| Compound | Space group | System | Theory | Remark | Result |
|---|---|---|---|---|---|
| crystalline Mo₃AlN₄ on an amorphous HfSiO₄ substrate, with 2 interfacial O atoms per nm² | - | - | ML-DFT-r2SCAN | a learned potential made the glass; this method failed a lab check | effective workfunction Φ_eff 4.53 eV |
| TaRhPtCu | I-4m2 | - | ML-DFT-r2SCAN | - | ω_p 5.21 eV |
| CoO₈Pd₃ | R3̄m, #166 | temperature: 300 | ML-DFT-r2SCAN | - | lattice contribution to the thermal conductivity at 300 K (directional average, single isotope per element, r2SCAN + BTE) 90 W/m-K |
| Ca9In2Hg3B6S24 | C2/c | S on Ca's site | ML-DFT-HSE06 | further charges may be stable | ε(0/−) − E_v 1.57 eV |